Estimated by a model fitted to DFT

ML-r2SCAN+rVV10 gives cubic SrO(100) on top of monoclinic As$_2$Te$_3$(201) a work of separation of 0.36 J/m².

ML-r2SCAN+rVV10 gives tetragonal CoPt(101) on top of orthorhombic MoGe$_2$(001) a work of separation of 3.42 J/m².

ML-r2SCAN+rVV10 predicts that Fm-3m ThN(100) on Pnma Sr3SiO(010) (remark: this method failed a lab check: work of separation) has a work of separation of 1.22 J/m².

ML-r2SCAN+rVV10 gives monoclinic Pt$_3$Si(110) on top of cubic ScSe(100) a work of separation of 2.63 J/m².